These calculated values have been blurred a little, so none is exact

| Formula | Space group | Case | Functional | Remark | Result |
|---|---|---|---|---|---|
| WS2 | P63/mmc | B migration by the interstitial mechanism, bulk 2H, charge -1 | approximate HSE06 | - | migration barrier (within the (0 0 1) plane) 1.67 eV |
| bixbyite scandium oxide | - | nitrogen–vacancy pair moving on the oxygen sublattice, singly negative | approximate r2SCAN | - | migration barrier (in all three dimensions) 2.38 eV |
| 4H-silicon carbide | - | tin–vacancy pair moving on the silicon sublattice, doubly negative, unpaired electrons: 2 | approximate HSE06 | - | migration barrier (within the (0 0 1) plane) 3.19 eV |
| bcc tungsten | - | silver–vacancy pair moving on the tungsten sublattice | approximate r2SCAN | - | migration barrier (in all three dimensions) 1.94 eV |
| diamond-cubic germanium | - | Crᵢ migration, singly positive, unpaired electrons: 5 | approximate r2SCAN | - | migration barrier (in all three dimensions) 0.42 eV |
| Al | Fm-3m | F migration by the interstitial mechanism, fcc | approximate r2SCAN | - | migration barrier (in all three dimensions) 0.61 eV |
| C54 titanium disilicide | - | gallium–vacancy pair moving on the titanium sublattice | approximate r2SCAN | - | migration barrier (along [1 0 -1]) 3.91 eV |
| zircon-type ZrSiO₄ | - | fluorine–vacancy pair moving on the oxygen sublattice, triply positive | approximate r2SCAN | The r2SCAN search in 324 sites also met a path whose top is at only about 2.3 eV | migration barrier (in all three dimensions) 2.88 eV |
| bcc niobium | - | gallium–vacancy pair moving on the niobium sublattice | approximate r2SCAN | - | migration barrier (in all three dimensions) 0.75 eV |
| GaAs | F-43m | Zr migration by the vacancy mechanism, zinc-blende, on Ga's site, paired with a vacancy of Ga, charge -2 | approximate r2SCAN | - | migration barrier (in all three dimensions) 2.17 eV |
| β-gallium oxide | - | Caᵢ migration, doubly positive | approximate HSE06 | - | migration barrier (along [0 1 0]) 0.17 eV |
| polar orthorhombic hafnium oxide | - | Cuᵢ migration, singly positive | approximate r2SCAN | - | migration barrier (along [0 0 1]) 0.62 eV |
| GaN | P63mc | Ta migration by the interstitial mechanism, wurtzite, charge +3 | approximate r2SCAN | In r2SCAN a form with the displaced host atom further from the guest, or the host further rearranged, lies up to 0.2 eV below the lowest compact form | migration barrier (within the (0 0 1) plane) 1.67 eV |
| bixbyite yttrium oxide | - | Sᵢ migration, doubly positive | approximate r2SCAN | - | migration barrier (in all three dimensions) 1.41 eV |
| Si | Fd-3m | Se migration by the vacancy mechanism, diamond-cubic, on Si's site, paired with a vacancy of Si, charge 0, unpaired electrons: 2 | approximate r2SCAN | If the spin changes on the way, to 0 unpaired electrons, the barrier in r2SCAN could be as low as 2.00 eV; If the spin changes on the way, to 0 unpaired electrons, the barrier in HSE06 could be as low as 2.01 eV | migration barrier (in all three dimensions) 1.97 eV |
| zinc-blende ZnSe | - | Ruᵢ migration, doubly positive | approximate r2SCAN | The program warned of excitonic_instability at the lowest form or on the highest hop, so an electronic state may not be the lowest; At the highest saddle the closed shell isn't the lowest electronic state; If the spin changes on the way, to 2 unpaired electrons, the barrier in r2SCAN in the smaller cell could be as low as 1.50 eV; If the spin changes on the way, to 4 unpaired electrons, the barrier in r2SCAN could be as low as 1.34 eV | migration barrier (in all three dimensions) 2.18 eV |
| InP | F-43m | K migration by the interstitial mechanism, zinc-blende, charge +1 | approximate r2SCAN | - | migration barrier (in all three dimensions) 1.2 eV |
| β-silicon nitride | - | Pdᵢ migration, net charge 0 | approximate HSE06 | - | migration barrier (along [0 0 1]) 0 eV |
| fluorite-type calcium fluoride | - | Bᵢ migration, singly negative, unpaired electrons: 2 | approximate r2SCAN | - | migration barrier (in all three dimensions) 0.7 eV |
| α-quartz germanium dioxide | - | sulfur–vacancy pair moving on the oxygen sublattice, doubly positive | approximate r2SCAN | - | migration barrier (along [0 0 1]) 2.24 eV |
| In2O3 | Ia-3 | Mn migration by the interstitial mechanism, bixbyite, charge +3, unpaired electrons: 4 | approximate HSE06 | r2SCAN's barrier changed by +0.40 eV from the smaller supercell to the larger, so it may not be converged in the cell's size | migration barrier (in all three dimensions) 0.68 eV |
| zinc-blende cadmium telluride | - | Cuᵢ migration, singly positive | approximate r2SCAN | - | migration barrier (in all three dimensions) 0.55 eV |
| fcc rhodium | - | Nᵢ migration | approximate r2SCAN | - | migration barrier (in all three dimensions) 1.69 eV |
| anatase titanium dioxide | - | Hᵢ migration, singly positive | approximate r2SCAN | - | migration barrier (within the (0 0 1) plane) 0.74 eV |